Neural-network predictions (not calculations):

compound & symmetry & system & theory & remark & result \\
\hline
Sr2ScGaS5 & Cmc2_1 & Er_Sr defect, at the chemical potential limit most favorable to the defect & ML-r2SCAN with HSE06 band edges & further charges may be stable & formation energy with the Fermi level at midgap -0.02 eV \\
Ca2Y3Zr3Co12Au & R3m & - & ML-r2SCAN meta-GGA & - & Drude plasma frequency 2.18 eV \\
HfO2 covered by Pt3Mg & - & - & ML-r2SCAN meta-GGA & a learned potential made the glass; this method failed a lab check & effective work function 4.50 eV \\
Ca2Ge2As3P & C2 & P on Ge's site, in the growth that favours it most & ML-r2SCAN with HSE06 band edges & further charges may be stable & formation energy with the Fermi level at midgap 1.11 eV \\
CrH8C10N2F3 & R-3 & - & ML-r2SCAN+rVV10 & without LO-TO splitting & top zone-centre optical mode 3226 cm-1 \\
Ga2Si5S13 & C2/c & - & ML-r2SCAN+rVV10 & - & bulk modulus B_0 21.0 GPa \\
Tb2Hf2O5S2 & I4/mmm & Mg on Tb's site, in the growth that favours it most & ML-r2SCAN with HSE06 band edges & further charges may be stable & formation energy with the Fermi level at midgap 0.69 eV \\
ordered Sr0.5Ca0.5O & I4_1/amd & Cl_O defect & ML-r2SCAN with HSE06 band edges & further charges may be stable & trap level E_t − E_v (0/+) 5.04 eV \\